A fitted model's guesses for known or invented materials

With ML-r2SCAN+U and HSE06, we obtain for CdF2 (Cc) an electronic permittivity of 2.51.
Calculations on the a-SiO2/a-HfO2 interface with Ti–Al oxide interlayer (cation ratio 75:25) with ML-r2SCAN (remark: a learned potential made the glass; this method failed a lab check; the HfO2 is largely crystalline) yield a threshold shift of 0.006 V.
Calculations on K_Sr in Sr5Sn2P6 (Pbam) with an ML model of the study of a defect (r2SCAN, against HSE06's band edges) (remark: further charges may be stable) yield a defect's formation energy in mid-gap, under the growth that favours it of 0.71 eV.
With ML-HSE06 + spin-orbit coupling, we obtain for Si0.78125Ge0.125Sn0.09375/Zn0.4375Cd0.5625S on Si(001) (remark: this method failed a lab check) an electron barrier from the first layer into the second of -0.08 eV.
Calculations on CsF4Ge5 (Cmcm) with ML-PBEsol yield a formation energy of -1.46 eV per atom.
With ML-r2SCAN, we obtain for the Ru–Sn antisite pair in MgRuSn (Fdd2) (charge: 0) an energy to exchange two nearby atoms of 2.74 eV.
With ML-r2SCAN+rVV10, we obtain for SrCrSn (P4/nmm) a shear modulus of 26.5 GPa.
With ML-r2SCAN, we obtain for Ca7Pt2Te2 (Imm2) a plasma frequency of 1.82 eV.
Calculations on LiTbS2 (R-3m) with ML-HSE06 yield an electronic permittivity of 5.22.
With ML-r2SCAN+rVV10, we obtain for Ta2Nb4NiPb2Se12 (P4/mmm) an estimated band gap of 0.00 eV.
Calculations on AgMg(110) on Y2Si2O7(110) with ML-r2SCAN+rVV10 (remark: this method failed a lab check) yield a work of separation of 0.88 J/m².
Calculations on amorphous Ga36B30Ti15Zr19 with ML-r2SCAN (remark: a learned potential made the glass) yield a density of 5.95 g/cm³.